Estimated by a model fitted to DFT

[ML-predicted HSE06] 4H-SiC in P63mc, Ga on Si's site next to vanadium (V, which isn't a vacancy) on Si's site (remark: shallow levels aren't counted): (0/-) level relative to the valence band maximum = 1.57 eV
[ML-estimated r²SCAN] Pt in Fm-3m, I migration by the vacancy mechanism, fcc, on Pt's site, paired with a vacancy of Pt: migration barrier = 1.32 eV
[surrogate r²SCAN] rutile TiO₂ in P4₂/mnm, vacancy-mediated F diffusion on the O sublattice, charge state +3: migration barrier = 0.96 eV
[ML-predicted HSE06] zinc-blende GaAs in F-43m, Al on Ga's site next to O on As's site: binding energy of the complex (energy released on pairing) for Al_Ga× + O_As• → (Al_Ga–O_As)• = 0.4 eV